Machine-learning estimates, not calculations

{"compound": "4H-carborundum", "system": "C vacancy next to a W-on-Si substitution", "method": "ML-HSE", "pairing energy ((W_Si-V_C)[+] formed from W_Si[+] + V_C[0], positive means attraction) [eV]": 2.61}
{"compound": "monoclinic hafnium(IV) oxide", "system": "F-on-O substitution next to a B-on-Hf substitution", "method": "ML-predicted HSE", "pairing energy ((B_Hf-F_O)[2-] formed from B_Hf[3-] + F_O[+], positive means attraction) [eV]": 1.42}
{"compound": "monoclinic zirconium(IV) oxide", "space_group": "P2₁/c, #14", "system": "Li interstitial next to a Ti-on-Zr substitution", "method": "ML-estimated HSE", "pairing energy (Fermi level at the conduction band minimum, positive means attraction) [eV]": 0.61}
{"compound": "θ-Al2O3", "space_group": "C2/m", "system": "Ti on Al's site next to interstitial vanadium (V, which isn't a vacancy)", "method": "ML-HSE", "pairing energy ((Ti_Al-vanadiumᵢ)[3+] formed from Ti_Al[+] + vanadiumᵢ[2+], positive means attraction) [eV]": -1.14}
{"compound": "wurtzite GaN", "space_group": "P63mc", "system": "F on N's site next to a vacancy of N", "method": "estimated HSE", "pairing energy (Fermi level at the valence band maximum, positive means attraction) [eV]": -1.54}
{"compound": "hexagonal boron nitride", "system": "C interstitial next to a Sc-on-B substitution", "method": "ML-estimated HSE", "pairing energy ((Sc_B-Cᵢ)[2-] formed from Sc_B[0] + Cᵢ[2-], positive means attraction) [eV]": 1.94}
{"compound": "beta-trisilicon tetranitride", "system": "N vacancy next to a Hf-on-Si substitution", "method": "ML-predicted HSE", "pairing energy ((Hf_Si-V_N)[2-] formed from Hf_Si[-] + V_N[-], positive means attraction) [eV]": 2.43}
{"compound": "CuAu-I ordered InGaAs₂", "space_group": "P-4m2, #115", "system": "Y-on-In substitution next to an Y-on-In substitution, ordered alloy", "method": "surrogate HSE", "pairing energy ((Y_In-Y_In)[0] formed from Y_In[0] + Y_In[0], positive means attraction) [eV]": -0.06}